Estimates, from a fitted model

Columns: ML-estimated band gap [eV]; ML-estimated room-temperature thermal conductivity [W m⁻¹ K⁻¹]
CsNbW0.2S0.8O6 3.5, 1.35
Cu0.5Ge0.6Sn0.4Pb1.75S4 1.5, 0.53
Zn0.85Hg0.15Al2Se4 [I-4] 3.0, 2.11
SrLa1.25Lu0.75Ti3O10 3.4, 1.39
Cs1.94Rb0.06MnS2 3.0, 0.83
Sb4.2B1.8W2O15 3.1, 1.63
ErBiP2O8 4.4, 2.09
IrC3O3 3.4, 5.2
BaCuAsSe3 1.6, 0.73
NaHgSF 2.9, 1.03
Eu2NPO8 3.0, 3.87
CsK1.84S0.16Sb 1.0, 0.52
KEuAsO4 2.6, 3.28
ScTl0.4Ag0.6Te2 0.59, 0.76
Cs1.6Rb2.4BiIn3Te7 1.2, 0.329
Ca6Mn3Cr2Co5O23 1.3, 1.93
Bi4O12PdS4 2.0, 1.59
Rb2SnBr5.33I0.67 2.2, 0.464
Ag2WSe4 [#121] 1.6, 1.13
Ga0.28In0.72P [#216] 1.7, 17.7
Lu0.69Dy0.31VO4 3.6, 6.3
NaOCl 4.0, 1.71
Cs2.88Na0.12As 0.9, 0.357
Na5ReN4 2.3, 3.55